Estimated by a model fitted to DFT

According to ML-r²SCAN+rVV10, P63/mcm Hf5Si3(0001) on Cmcm La3TaO7(110) (remark: this method failed a lab check: work of separation) has an ideal work of separation (W_sep) of 2.34 J m-2.
According to ML-r²SCAN+rVV10, Pm-3m TiIr3(100) on R-3 Pd20Te7(01-12) has an ideal work of separation (W_sep) of 4.13 J m-2.
At the ML-r²SCAN+rVV10 level, the Bi₂Se₃(0001)/KDyS₂(0001) interface shows an ideal work of separation (W_sep) of 0.29 J m-2.
At the ML-r²SCAN+rVV10 level, the Ag₃Sn(100)/Zr₅Te₄(100) interface shows an ideal work of separation (W_sep) of 1.09 J m-2.
According to ML-r²SCAN+rVV10, the YPd₃(100)/CoGa(110) interface has an ideal work of separation (W_sep) of 3.22 J m-2.
At the ML-r²SCAN+rVV10 level, Fd-3m Ge(110) on P4/nmm PrOBr(001) shows an ideal work of separation (W_sep) of 0.25 J m-2.
At the ML-r²SCAN+rVV10 level, P63/mmc Mg(0001) on P4/nmm LaSF(001) (remark: this method failed a lab check: work of separation) shows an ideal work of separation (W_sep) of 0.61 J m-2.
According to ML-r²SCAN+rVV10, the Nb₄O₅(100)/ZrRh₃(110) interface has an ideal work of separation (W_sep) of 4.28 J m-2.
At the ML-r²SCAN+rVV10 level, the ScAl₃(110)/RbHoO₂(0001) interface (remark: this method failed a lab check: work of separation) shows an ideal work of separation (W_sep) of 0.34 J m-2.
According to ML-r²SCAN+rVV10, P63/mmc Ru(10-10) on Fm-3m CaTe(100) (remark: this method failed a lab check: work of separation) has an ideal work of separation (W_sep) of 1.63 J m-2.
According to ML-r²SCAN+rVV10, Pm-3m SrTiO3(110) on Pmc21 ScAlN2(010) [wurtzite (10-10)] has an ideal work of separation (W_sep) of 1.66 J m-2.
At the ML-r²SCAN+rVV10 level, the MgCN₂(011̄2)/SnO₂(100) interface shows an ideal work of separation (W_sep) of 0.62 J m-2.
At the ML-r²SCAN+rVV10 level, the Pd(111)/LaGaO₃(110) interface (remark: this method failed a lab check: work of separation) shows an ideal work of separation (W_sep) of 1.23 J m-2.
At the ML-r²SCAN+rVV10 level, the Sb₂Te(0001)/Ni₃C(101̄4) interface shows an ideal work of separation (W_sep) of 2.2 J m-2.
At the ML-r²SCAN+rVV10 level, the Sc₅Si₃(0001)/Co₂FeAl(111) interface shows an ideal work of separation (W_sep) of 3.92 J m-2.
According to ML-r²SCAN+rVV10, the Pt₃Si(110)/CoSi₂(111) interface has an ideal work of separation (W_sep) of 3.36 J m-2.
According to ML-r²SCAN+rVV10, P4/mmm NbRu(101) on Ia-3 Gd2O3(110) (remark: this method failed a lab check: work of separation) has an ideal work of separation (W_sep) of 2.25 J m-2.
At the ML-r²SCAN+rVV10 level, the ZrSiS(001)/cubic La(110) interface shows an ideal work of separation (W_sep) of 1.83 J m-2.
According to ML-r²SCAN+rVV10, the NbB(001)/FeRh(100) interface has an ideal work of separation (W_sep) of 5.28 J m-2.
At the ML-r²SCAN+rVV10 level, Mo(110) on N-ended Ta2N(−12−11) (ε-Fe2N structure) (remark: this method has passed no lab check, and failed one on pairs that react) shows a separation work of 4.35 J m-2.
At the ML-r²SCAN+rVV10 level, the CdCN₂(011̄2)/Ge₂ON₂(110) interface shows an ideal work of separation (W_sep) of 1.34 J m-2.
According to ML-r²SCAN+rVV10, P4/mmm FePt(101) on Fm-3m ErAs(100) has an ideal work of separation (W_sep) of 2.19 J m-2.
At the ML-r²SCAN+rVV10 level, the NiAs(101̄0)/Ca₂Ge(100) interface (remark: this method failed a lab check: work of separation) shows an ideal work of separation (W_sep) of 1.68 J m-2.
At the ML-r²SCAN+rVV10 level, the LaH₂(111)/AlB₂(0001) interface shows an ideal work of separation (W_sep) of 2.79 J m-2.